Estimated by a model fitted to DFT

fluorite CaF2, complex of the Mo-on-Ca substitution and Mg at a site normally held by Ca at nearest-neighbour separation
functional: estimated HSE06
energy lowering upon pairing, Mg_Ca(0) + Mo_Ca(+2) → Mg_Ca–Mo_Ca(+2): 0.19 eV

zinc-blende CdTe, Ta_Cd-V_Cd pair with charge -1
functional: estimated r2SCAN
long-range migration barrier: 1.43 eV

quartz-type GeO2, single Ge vacancy with the Cl_O substitutional defect as its nearest neighbour
functional: ML-predicted HSE06
reaction energy gain for Cl_O(+1) + v_Ge(-1) → Cl_O–v_Ge(0): 4.48 eV

o-HfO2 (Pca21), nearest-neighbor pair of a Cu_i interstitial and substitutional Ta on the Hf sublattice
functional: surrogate HSE06
remark: shallow levels aren't counted
(+2/+1) level measured from the valence band maximum: 4.37 eV

zinc-blende GaAs (F-43m), C_As-Cl_As pair
functional: ML-HSE06
equilibrium binding energy at mid-gap: 0.6 eV

monoclinic ZrO2, P on the Zr sublattice with a single Sr atom replacing Zr as its nearest neighbour
functional: ML-predicted HSE06
charge-conserving binding energy for P_Zr(+1) + Sr_Zr(-2) → P_Zr–Sr_Zr(-1): 1.19 eV

Hf0.5Zr0.5O2 in hafnia's polar orthorhombic form, with Hf and Zr in alternate (001) planes, Sb on Zr's site next to Zn on Zr's site
functional: surrogate HSE06
remark: shallow levels aren't counted
-1/-3 level, VBM-referenced: 4.19 eV

crystalline InGaZnO4, with Ga and Zn ordered in rows, one Zr atom in place of a host Zn atom as a nearest neighbour of W on the Zn sublattice
functional: ML-predicted HSE06
remark: shallow levels aren't counted
ε(+3/+2) above the valence band maximum: 2.68 eV